Machine-learning estimates, not calculations

crystal  method  remark  work of separation [J/m²]
Ag(100) (Fm-3m) on MoP(0001) (P-6m2)  surrogate r²SCAN+rVV10  -  3.12
ThTe(110) (Pm-3m) on CaI2(0001) (P-3m1)  surrogate r²SCAN+rVV10  this method failed a lab check: work of separation  0.36